ML estimates for materials that may not exist

When As1 Au1 Bi2 (R-3m, rhombohedral) is calculated with ML-DFT (r2SCAN), the absorption cross section per unit volume of a small sphere in water from 400 to 700 nm is 4.84 μm²/μm³.